Machine-learning estimates for real and hypothetical materials (not first-principles results)

## Cr2AlB2 [Cmmm], (001) surface
ML-r2SCAN results
workfunction: 4.12 eV

## TlV<sub>2</sub>SbO<sub>8</sub> [No. 10]
ML-r2SCAN results
CBM effective mass: 3.2 mₑ

## tungsten disilicide (110)–1L-PtS<sub>2</sub> interface
ML-r2SCAN+rVV10 with HSE06 band edges results
remark: this method failed a lab check
E<sub>c</sub> − E<sub>F</sub> at the interface: 1.09 eV

## crystalline AlVC2 on amorphous ZrO2
ML-r2SCAN results
remark: a learned potential made the glass
unrelaxed interfacial separation energy per unit area: 3.07 J/m²